1. NbScO4 [I41, #80]: ML-HSE06 estimated E_gap 4.9 eV
2. SnInIr [Cmce, #64]: ML-PBEsol + spin-orbit coupling resistivity ρ at 300 K 34 micro-ohm cm
3. LaRh/a-ZrO2 gate stack: ML-r2SCAN (remark: a learned potential made the glass; this method failed a lab check) effective metal work function 3.6 eV
4. Mn4ZnS5(116) surface [I-4m2, #119]: ML-r2SCAN E_surf 0.7 J/m2
5. K(110) on Pb-ended PbTiO3(100) (tetragonal perovskite structure): ML-r2SCAN+rVV10 (remark: this method failed a lab check) ideal work of separation (W_sep) 0.5 J/m2
6. CdMgSe2(010) surface [Pmn21, #31], from the bulk band edges: ML-HSE06 ionisation energy 6.7 eV
7. Ge3Si13 [P1, #1], Al at the Ge position: an ML model of the study of a defect (r2SCAN, against HSE06's band edges) (remark: further charges may be stable) mid-gap defect formation energy in the most favourable chemical-potential limit 0.5 eV
8. Rh (111)/Bi2Te3 monolayer contact: ML-r2SCAN+rVV10 unrelaxed separation energy per unit area 1.9 J/m2
9. Fm-3m Cu(111) on Ia-3 Dy2O3(110): ML-r2SCAN+rVV10 with HSE06 band edges (remark: this method failed a lab check; 4f levels left out) electron injection barrier 2.2 eV
10. CuIr5(131) surface [Cmmm, #65]: ML-RPBE Ead of H using RPBE -0.4 eV
11. ZrC (100)/GaS monolayer contact: ML-r2SCAN+rVV10 unrelaxed separation energy per unit area 0.5 J/m2
12. BaTiF6 (10-10) contacted by Cr3Si (100): ML-r2SCAN+rVV10 with HSE06 band edges (remark: this method failed a lab check) electron injection barrier 0.6 eV